MgAu(110) [Pm-3m]/PoO2(110) [Fm-3m] by ML-r²SCAN+rVV10 (remark: this method failed a lab check) → ideal work of separation 1.93 J/m²
rubidium magnesium hydride Rb4Mg3H10 (space group #64), Mg-site Al (AlMg) by ML-r²SCAN with HSE06 band edges (remark: further charges may be stable) → (+/0) thermodynamic transition level above the valence band edge 3.85 eV
non-crystalline SiBN:H (11 at.% Si, 25 at.% B, 3 at.% N and 61 at.% H, 2.228 g/cc) by ML-r2SCAN meta-GGA (remark: a learned potential made the glass) → static relative permittivity 8.4
non-crystalline Ta12.1Mg11.4Si9.3Al2.8O64.4 by an ML model of a learned potential → ρ_mass 4.75 g/cc
magnesium indium gallium oxide Mg17In5Ga5O36 (space group #7) by ML-r2SCAN meta-GGA → clamped-ion dielectric permittivity ε(∞) 3.75
In4ON (space group Imma) by ML-r2SCAN meta-GGA → bulk modulus B 65 GPa
Hf4Mn3Cu (space group P-3m1) by ML-r2SCAN meta-GGA → plasma energy 2.78 eV
Ti3O3N2(010) slab (space group #36) by ML-r²SCAN+U+rVV10 → surface energy γ 1.22 J/m²